Estimated by a model fitted to DFT

[surrogate r2SCAN] zinc-blende AlAs, P_As–V_As pair [-1]: energy barrier for diffusion (excluding formation) = 2.52 eV
[estimated r2SCAN] orthorhombic NiSi, Sr_Si + V_Si complex: hopping barrier for long-range diffusion = 2.19 eV
[ML-predicted HSE06] Sc2O3, interstitial As atom carrying total charge -1, bixbyite: activation energy for migration = 1.42 eV
[estimated r2SCAN] YF3 (Pnma), Hf migration by the interstitial mechanism, orthorhombic, charge +4: diffusion barrier = 2.3 eV
[surrogate r2SCAN] YOF, Sb on interstitial sites, q = +5, rhombohedral: energy barrier for diffusion (excluding formation) = 2.9 eV
[ML-predicted r2SCAN] TiN (Fm-3m), vacancy-assisted Re on N sites (with V_N), rock-salt: activation energy for migration = 3.91 eV
[ML-HSE06] HfO2, Fe_Hf–V_Hf pair carrying total charge -4, monoclinic: rate-limiting migration barrier = 2.88 eV
[estimated r2SCAN] rock-salt TiC, Sn(C) diffusing via V(C): migration barrier = 5.74 eV